formula & space group & functional & m$_{e}$* [mₑ] \\
\hline
K4Ni3Si12P8 & Pm-3n & ML-HSE06 with spin-orbit coupling where it matters, over all directions & 0.51 \\
AcEr$_{3}$S$_{6}$ & P2$_{1}$/m & ML-r²SCAN & 0.66 \\
Ag$_{2}$Cr$_{3}$GeS$_{8}$ & C2 & ML-r²SCAN & 1.22 \\
Mg2Ga2O5 & Pbam & ML-r²SCAN & 0.33 \\
ZnCr$_{3}$As$_{2}$PO$_{13}$ & P$\bar{1}$ & ML-r2SCAN+U & 5.6 \\
Cs$_{2}$HoZrTeN$_{3}$O$_{15}$ & P1 & ML-r²SCAN & 5.6 \\
LaBS$_{3}$ & C2/m & ML-r²SCAN & 1.16 \\
CuScTi$_{11}$O$_{24}$ & P$\bar{1}$ & ML-r2SCAN+U & 6.7 \\
RbKGeSe$_{2}$S & C2/m & ML-r2SCAN+rVV10 & 0.92 \\
Ca$_{3}$Fe$_{4}$As$_{5}$O$_{20}$ & Cmcm & ML-r2SCAN+U & 5.3 \\
Li$_{2}$Ce$_{2}$TeSeO$_{2}$ & C2 & ML-r²SCAN & 4.6 \\
C$_{21}$H$_{15}$ClO$_{2}$Se & P$\bar{1}$ & ML-r2SCAN+rVV10 & 6.6 \\
C$_{5}$H$_{3}$NO$_{3}$S & Pna2$_{1}$ & ML-r2SCAN+rVV10 & 6.2 \\
Cu(BF$_{4}$)F & P4/n & ML-r²SCAN & 13.2 \\
Sr$_{3}$Y$_{2}$O$_{6}$ & P$\bar{3}$m1 & ML-r2SCAN+rVV10 & 0.77 \\
KUCl$_{4}$ & C2/c & ML-r2SCAN+U & 1.53 \\
LiCaYSe$_{3}$ & C2/m & ML-r²SCAN & 0.41 \\
Ga$_{3}$TiO$_{6}$ & P4$_{2}$/mnm & ML-r2SCAN+U & 0.54 \\
C16H10CdBr2N10S2 & P-1 & ML-r2SCAN+rVV10 & 7.0 \\
RbBi$_{3}$Se$_{5}$ & P2$_{1}$/c & ML-r2SCAN+rVV10 & 0.33 \\
Sn2PdF6 & P21/c & ML-r2SCAN+rVV10 & 10.9 \\
Ca4 Fe1 Mo1 O8 & C2/m & ML-r2SCAN+U & 1.87 \\
ScBiSe$_{3}$ & R3m & ML-HSE06+SOC & 0.72 \\
Ni$_{4}$TaNb$_{3}$Sb$_{4}$O$_{24}$ & P2 & ML-r2SCAN+U & 1.68 \\